Estimated by a model fitted to DFT

With ML-predicted r2SCAN+rVV10, we obtain for Cmmm Nb5B6(010) on an I41md NbAs(101) substrate a work of separation of 3.68 J/m². With ML-predicted r2SCAN+rVV10, we obtain for Pnma NiGe(001) on P63/mmc Ru(10-10) a work of separation of 3.69 J/m². Calculations on Na2O(110) (antifluorite structure) covered by Na(110) with ML-predicted r2SCAN+rVV10 (remark: this method failed a lab check: a work of adhesion's change between two substrates) yield a work of separation of 0.57 J/m². Calculations on Im-3m Ir3Ge7(100) on a P42/ncm AuBr(001) substrate with ML-predicted r2SCAN+rVV10 (remark: this method failed a lab check: work of separation) yield a work of separation of 0.52 J/m². With ML-predicted r2SCAN+rVV10, we obtain for Al2SiO5(001) (andalusite structure) covered by Ag(001) (remark: this method failed a lab check: a work of adhesion's change between two substrates) a work of separation of 0.68 J/m². With ML-predicted r2SCAN+rVV10, we obtain for Cmcm HfGe2(010) on a Fd-3m LuIr2(111) substrate a work of separation of 3.92 J/m². With ML-predicted r2SCAN+rVV10, we obtain for Mg-terminated KMgF3(001) (cubic perovskite structure) covered by Al3Sc(111) (remark: this method failed a lab check: a work of adhesion's change between two substrates) a work of separation of 0.57 J/m². Calculations on Fd-3m LaNi2(110) on Pnma Sb2Se3(100) with ML-predicted r2SCAN+rVV10 (remark: this method failed a lab check: work of separation) yield a work of separation of 2.14 J/m². Calculations on Imm2 Cu2GeTe3(101) on P-62m Pd2Si(10-10) with ML-predicted r2SCAN+rVV10 yield a work of separation of 1.84 J/m². With ML-predicted r2SCAN+rVV10, we obtain for Y-terminated YB2(11−21) (aluminium diboride structure) covered by Sr(111) (remark: this method has passed no lab check, and failed one on pairs that react) a work of separation of 1.1 J/m². With ML-predicted r2SCAN+rVV10, we obtain for Fm-3m PaAs(100) on a P6/mmm YB2(11-20) substrate a work of separation of 1.8 J/m². Calculations on Cu(001) on TiSi(210) (FeB structure) with ML-predicted r2SCAN+rVV10 (remark: this method has passed no lab check, and failed one on pairs that react) yield a work of separation of 3.18 J/m². Calculations on Fm-3m ZrC(100) on I4/mmm TaNi2(001) with ML-predicted r2SCAN+rVV10 yield a work of separation of 3.34 J/m². Calculations on Fm-3m NiSi2(111) on a Pmmn Cu3Al(001) substrate with ML-predicted r2SCAN+rVV10 yield a work of separation of 2.49 J/m². With ML-predicted r2SCAN+rVV10, we obtain for Aem2 Ta3S2(010) on an I4/mmm WSi2(001) substrate a work of separation of 0.86 J/m². With ML-predicted r2SCAN+rVV10, we obtain for Pm-3m ZrRh3(110) on a Fm-3m SrTe(100) substrate (remark: this method failed a lab check: work of separation) a work of separation of 1.64 J/m². With ML-predicted r2SCAN+rVV10, we obtain for P21/c Ca3WO6(001) on a F-43m ZnSe(110) substrate a work of separation of 1 J/m². Calculations on P41212 Ti5Si4(101) on a Fm-3m Rh(110) substrate with ML-predicted r2SCAN+rVV10 yield a work of separation of 5.51 J/m². Calculations on P63/mmc Cd(10-11) on a F-43m NbFeSb(110) substrate with ML-predicted r2SCAN+rVV10 (remark: this method failed a lab check: work of separation) yield a work of separation of 1.92 J/m². With ML-predicted r2SCAN+rVV10, we obtain for I4/mcm CoSn2(100) on Pnma BaCu2Se2(100) (remark: this method failed a lab check: work of separation) a work of separation of 1.36 J/m². With ML-predicted r2SCAN+rVV10, we obtain for P6/mmm LaGa2(10-12) on a Pnma LaAsTe(101) substrate (remark: this method failed a lab check: work of separation) a work of separation of 1 J/m². With ML-predicted r2SCAN+rVV10, we obtain for Sc(0001) on HfGeO4(112) (scheelite structure) (remark: this method failed a lab check: a work of adhesion's change between two substrates) a work of separation of 3.55 J/m². With ML-predicted r2SCAN+rVV10, we obtain for Im-3m Na(110) on a Fm-3m ThSe(100) substrate a work of separation of 0.43 J/m². With ML-predicted r2SCAN+rVV10, we obtain for Fm-3m Li2S(111) on P-3m1 Ge2As2Te5(0001) a work of separation of 0.35 J/m². Calculations on Cmcm ScSi(001) on a Pm-3m NiAl(110) substrate with ML-predicted r2SCAN+rVV10 yield a work of separation of 2.52 J/m². With ML-predicted r2SCAN+rVV10, we obtain for Fm-3m Li2O(111) on an Ibam SiS2(100) substrate a work of separation of 0.19 J/m². With ML-predicted r2SCAN+rVV10, we obtain for NbN(110) (rock salt structure) covered by Ca(001) (remark: this method has passed no lab check, and failed one on pairs that react) a work of separation of 2.77 J/m². With ML-predicted r2SCAN+rVV10, we obtain for Pm-3m LaMg(110) on a P21/c La2Si2O7(011) substrate (remark: this method failed a lab check: work of separation) a work of separation of 1.48 J/m². With ML-predicted r2SCAN+rVV10, we obtain for I-42d CuAlS2(101) on an Ibam SiS2(010) substrate a work of separation of 0.35 J/m². With ML-predicted r2SCAN+rVV10, we obtain for R-3m RbHoO2(10-14) on a Pca21 HfO2(110) substrate a work of separation of 1.7 J/m². With ML-predicted r2SCAN+rVV10, we obtain for Fm-3m LaMg3(100) on a P21/c La2Si2O7(011) substrate (remark: this method failed a lab check: work of separation) a work of separation of 1.31 J/m². Calculations on Pm-3m YbHg(110) on Fd-3m LaNi2(111) with ML-predicted r2SCAN+rVV10 yield a work of separation of 1.91 J/m².